In place of calculations or measurements, all entries below give a machine-learned model's estimate of what the named method would yield. Some random noise has been added.

Note that the estimated HSE06 binding energy (cost of moving the two defects far apart, all species neutral) for one Mo atom adsorbed on the sheet immediately neighbouring the B adatom in monolayer MoSe2 is 1.3 eV.
Question: For N on the S sublattice next to one Se atom in place of a host S atom in monolayer WS2, what is the pair binding energy (neutral charge states, negative if unbound) in estimated HSE06? Answer: 0.7 eV.
[estimated HSE06] The pair stabilization energy (energy saved by combining two neutral defects into a neutral complex) for a single N adatom next to Ca substituting for W in monolayer WSe2 is 0.9 eV.
According to estimated HSE06, the binding energy (separated minus paired, all defects neutral) for Se substituting for O as a nearest neighbour of a single N atom replacing O in rutile GeO2 equals about 0.44 eV.
Note that the estimated HSE06 pair binding energy (energy of the isolated neutral defects minus that of the neutral pair) for Sb on the Al sublattice directly beside N substituting for O in θ-Al2O3 is about 5.78 eV.
With estimated HSE06, the binding energy (neutral pair relative to its separate neutral parts, positive if bound) for the 1NN complex of the Co-on-Ge substitution with a vacancy left by a missing O atom in GeO2 (P3121) is about 2.7 eV.
For an extra Li atom between lattice sites with the Bi_O substitutional defect as its nearest neighbour in SrTiO3 (I4/mcm), the estimated HSE06 neutral complex binding energy is 2.03 eV.
